Neural-network predictions for real and hypothetical materials.

With an ML model of a dielectric-dependent hybrid with spin–orbit coupling, we obtain for the interface of KTa0.25Nb0.75O3 with AgNbO3, pseudomorphic on KNbO3(001) (remark: this method failed a lab check) a hole barrier from the first layer into the second of -0.71 eV. With ML-RPBE, we obtain for the (0001) surface of ScAg3Al2 (P63/mmc, #194) an adsorption energy of H by RPBE of -0.05 eV.